Machine-learning estimates for known or invented materials

When Lu4SrO7 [C2/c] is calculated with ML-r2SCAN+rVV10, the ΔE_f is -3.71 eV atom⁻¹.
When MnIr(110) on an AlSb(100) substrate is calculated with ML-r2SCAN+rVV10 with HSE06 band edges (remark: this method failed a lab check), the Φ_Bn is 1.21 eV.
We ran ML-HSE06 with spin–orbit coupling on In0.125Ga0.875As/In0.4375Al0.4375Ga0.125P on In0.0625Al0.9375As0.875Sb0.125(001) (remark: this method failed a lab check) and found that its conduction band offset E_c(In0.4375Al0.4375Ga0.125P) − E_c(In0.125Ga0.875As) is 0.37 eV.
We ran ML-DFT (r2SCAN) on Zn3GdN3 [P63/mmc] (at 300 K) and found that its isotope-pure lattice thermal conductivity (LTC) is 5.6 W/mK.
We ran ML-DFT (r2SCAN) on PtTiMgBaO6 [Fm-3m] and found that its clamped-ion dielectric permittivity ε(∞) is 5.77.
When amorphous aluminum tantalum lead oxide (Ta/(Al+Ta+Pb) = 0.33, Pb/(Al+Ta+Pb) = 0.14) is calculated with ML-r2SCAN+rVV10 (remark: a learned potential made the glass), the formation energy per atom (E_form) is -2.96 eV atom⁻¹.
We ran ML-DFT (r2SCAN) on MoSc on amorphous Al2O3 (remark: a learned potential made the glass; this method failed a lab check) and found that its metal gate effective work function is 3.46 eV.
When Ru3Ag4In9Ca2 [Cmmm] is calculated with ML-DFT (r2SCAN), the intraband plasma frequency is 3.21 eV.
When the (310) surface of FeCu5 [C2/m] is calculated with ML-DFT (r2SCAN), the work function Φ is 4.69 eV.
We ran ML-hybrid DFT (HSE06) on TiGaLu3ZnO9 [P21/c] and found that its estimated energy gap is 4.57 eV.
When ordered Ca1.5Sr0.5Ni [C2/m] is calculated with ML-r2SCAN+rVV10, the intraband plasma frequency is 2.36 eV.
We ran ML-DFT (r2SCAN) on SiMg3 [R3] and found that its estimated energy gap is 0.00 eV.
When Au5Ge3(100) [I4/mcm] is calculated with ML-DFT (r2SCAN), the surface energy σ is 0.49 J/m2.
We ran ML-DFT (r2SCAN) on amorphous Si50Ta46Y4 oxide (remark: a learned potential made the glass) and found that its formation energy per atom (ΔE_f) is -2.96 eV atom⁻¹.
When In0.1875Al0.8125Sb/In0.1875Al0.8125As0.8125Sb0.1875 on InP(001) is calculated with ML-HSE06 with spin–orbit coupling (remark: this method failed a lab check), the conduction band offset E_c(In0.1875Al0.8125As0.8125Sb0.1875) − E_c(In0.1875Al0.8125Sb) is 0.01 eV.
We ran ML-r2SCAN+U on CrK2CsO4 [Imma] and found that its G is 15.9 GPa.
We ran ML-DD-RSH-CAM on P on S's site in AgIn2AsS2 [I-4m2] (remark: further charges may be stable) and found that its (0/−) level relative to the valence band maximum is 0.84 eV.
When a dilute Ca solute in Ag [Fm-3m] is calculated with ML-DFT (r2SCAN), the solution energy relative to the elemental solute is -0.38 eV.
We ran ML-r2SCAN+rVV10 on a Sb(0001) coating on NiSi(011) (MnP type) (remark: this method failed a lab check) and found that its work of separation (WoS) is 0.99 J/m2.
When the dilute limit of Hf doping in palladium [P63/mmc] is calculated with ML-DFT (r2SCAN), the solution energy relative to the elemental solute is -3.67 eV.
When molybdenum iron boride(110) [P4/mbm] is calculated with ML-DFT (r2SCAN), the work function Φ is 4.47 eV.
When YCu2B2 [Pbcn] is calculated with ML-DFT (r2SCAN), the B_0 is 150 GPa.
When the Lu2O3(110)/AlInAs2(001) [zincblende (100)] heterojunction is calculated with ML-r2SCAN+rVV10 with HSE06 band edges, the valence band offset E_v(Lu2O3) − E_v(AlInAs2) is -2.64 eV.
When MnMg3Sn3O8 [Pc] is calculated with ML-r2SCAN+rVV10, the G is 45.9 GPa.
When Sc5Pb3 on O-terminated diamond(001) is calculated with ML-DFT (r2SCAN), the interface energy E_int is -5.83 J/m2.
We ran ML-HSE06 with spin–orbit coupling on Zn0.25Cd0.75Se/MgSe0.5Te0.5 on In0.625Ga0.375Sb(001) (remark: this method failed a lab check) and found that its conduction band offset E_c(MgSe0.5Te0.5) − E_c(Zn0.25Cd0.75Se) is 1.30 eV.
When Ca4Cu2Si3O12 [Pca21] is calculated with ML-r2SCAN, quasi-harmonic to first order, the average linear CTE at room temperature (r2SCAN) is 9.1 10⁻⁶/K.
When a Hf(0001) coating on ZrO2-terminated BaZrO3(001) (cubic perovskite type) is calculated with ML-r2SCAN+rVV10 with HSE06 band edges, the Φ_Bn is 0.65 eV.
We ran ML-DFT (r2SCAN) on AuScSr [R-3] and found that its ΔE_f is -0.56 eV atom⁻¹.
When a Nb_Fe center in iron orthoniobate [C2/m] (in the growth that favours it most) is calculated with ML-r2SCAN with HSE06 band edges (remark: further charges may be stable), the formation energy with the Fermi level at midgap is -0.78 eV.
When Fm-3m NiO(100) on P-3m1 BaMg2Bi2(0001) is calculated with ML-r2SCAN+rVV10 with HSE06 band edges, the valence band offset E_v(NiO) − E_v(BaMg2Bi2) is -2.34 eV.
When Bi3Zr2Li [P-4m2] is calculated with ML-DFT (r2SCAN) (remark: without LO-TO splitting), the highest Γ-point phonon frequency is 270 cm^-1.